{"compound": "Hf2V2SiRu", "space_group": "F-43m, #216", "system": "(110) surface", "method": "ML-r2SCAN", "work function φ [eV]": 3.85}